Machine-learning estimates, not calculations

rutile germanium dioxide (space group P42/mnm), Ba_Ge-Mo_Ge associate by ML-HSE => Eb (energy released on pairing) for (Ba_Ge–Mo_Ge)[−] formed from Ba_Ge[2−] + Mo_Ge[+] 1.08 eV
HZO (HfZrO4) (space group Pc), As_O-K_Hf associate, chemically ordered alloy by estimated HSE => Eb (energy released on pairing) for (As_O–K_Hf)[4+] formed from As_O[5+] + K_Hf[−] 3.79 eV
diamond (carbon), Be_C-N_i associate by ML-predicted HSE => Eb (energy released on pairing) for Fermi level in the middle of the gap 3.2 eV
wurtzite gallium nitride, Ag_Ga-V_N associate by estimated HSE (remark: shallow levels aren't counted) => (2+/+) thermodynamic transition level above the valence band edge 0.09 eV
silicon carbide (SiC) (space group F-43m), diffusion of interstitial phosphorus, 3C, neutral charge state by ML-r²SCAN => migration barrier 1.54 eV
corundum (alumina), Ag_Al-B_Al associate by ML-predicted HSE => Eb (energy released on pairing) for neutral pair from neutral constituents 1.01 eV
hafnium silicate (HfSiO4) (space group I41/amd), V_O-mediated P_O diffusion, zircon-type, 1- charge state by ML-HSE => migration barrier 4.2 eV
zincblende gallium arsenide, Cl_As-S_As associate by estimated HSE => Eb (energy released on pairing) for Fermi level in the middle of the gap -0.32 eV
boron nitride (BN) (space group F-43m), Ta_B-C_i associate by ML-estimated HSE => Eb (energy released on pairing) for neutral pair from neutral constituents 3.8 eV
β-Ga2O3 (space group C2/m), Si on Ga's site next to interstitial Li by ML-estimated HSE => Eb (energy released on pairing) for neutral pair from neutral constituents -0.36 eV
diamond cubic silicon (space group Fd-3m), N_Si-Ta_Si associate by surrogate HSE => Eb (energy released on pairing) for neutral pair from neutral constituents 1.98 eV
β-silicon nitride, Li_Si-Zr_Si associate by surrogate HSE => Eb (energy released on pairing) for neutral pair from neutral constituents 0.67 eV
yttrium oxyfluoride (YOF) (space group R-3m), diffusion of interstitial manganese, rhombohedral, 2+ charge state by ML-predicted r²SCAN => migration barrier 2.04 eV
monoclinic HfO2 (space group P21/c), In on Hf's site next to interstitial Be by surrogate HSE => Eb (energy released on pairing) for (In_Hf–Be_i)[2+] formed from In_Hf[0] + Be_i[2+] 0.34 eV
rhombohedral LaAlO3 (space group R-3c), Sr on La's site next to W on Al's site by ML-predicted HSE (remark: shallow levels aren't counted) => (+/0) thermodynamic transition level above the valence band edge 3.6 eV
α-quartz silica (space group P3221), Y_Si-Be_i associate by ML-estimated HSE (remark: shallow levels aren't counted) => (+/−) thermodynamic transition level above the valence band edge 6.23 eV